Estimated by a model fitted to DFT

Q: What does surrogate r²SCAN+rVV10 give for tetragonal LaCuOS (102) with a rhombohedral Ba3As2O8 (01-12) overlayer?
A: The work of separation per unit area is 1 J/m2.

Q: What does surrogate r²SCAN+rVV10 give for monoclinic SrAl4O7 (100) with a hexagonal TaB2 (0001) overlayer (remark: this method failed a lab check: work of separation)?
A: The work of separation per unit area is 1 J/m2.

Q: What does surrogate r²SCAN+rVV10 give for rhombohedral Zr3O (10-11) with a hexagonal LaZn5 (10-10) overlayer?
A: The work of separation per unit area is 2.8 J/m2.

Task: estimate the surrogate r²SCAN+rVV10 result for tetragonal Ba2ZrO4 (001) with a monoclinic Ga2O3 (100) overlayer.
Answer: work of separation per unit area 0.9 J/m2

Q: What does surrogate r²SCAN+rVV10 give for body-centered tetragonal In (001) with a L21 Co2FeAl (110) overlayer?
A: The work of separation per unit area is 2.1 J/m2.

Q: What does surrogate r²SCAN+rVV10 give for cubic Rb2O (111) with a fcc Cu (100) overlayer (remark: this method failed a lab check: work of separation)?
A: The work of separation per unit area is 0.5 J/m2.

Q: What does surrogate r²SCAN+rVV10 give for rhombohedral Cs2O (0001) with a cubic VN (100) overlayer (remark: this method failed a lab check: work of separation)?
A: The work of separation per unit area is 0.4 J/m2.

Task: estimate the surrogate r²SCAN+rVV10 result for hexagonal Hf (10-10) with a rock-salt NdTe (100) overlayer.
Answer: work of separation per unit area 1.8 J/m2